Estimated by a model fitted to DFT

Formula, Theory, Work of separation [J m⁻²]
tetragonal FeNi(001) on hexagonal Co(10-10), ML-r2SCAN+rVV10, 5.74
tetragonal Ti5Si4(100) on orthorhombic AuSn4(001), ML-r2SCAN+rVV10, 2.1